Approximate values from a learned model for materials that may not exist (not first-principles results)

amorphous yttrium aluminum titanium oxide (Y0.47Al0.36Ti0.17O1.585) | ML-DFT (r2SCAN) (remark: a learned potential made the glass) | static dielectric constant 16
amorphous Se54Ge30Zn16 oxide | ML-DFT (r2SCAN) (remark: a learned potential made the glass) | static dielectric constant 8
a-As-Ge-Te-Se (22 at.% Ge, 20 at.% Te and 12 at.% Se, balance As) | ML-DFT (r2SCAN) (remark: a learned potential made the glass) | static dielectric constant 18
a-SiYON (33.2 at.% Si, 5 at.% Y, 37.7 at.% O and 24.1 at.% N) | ML-DFT (r2SCAN) (remark: a learned potential made the glass) | static dielectric constant 7.5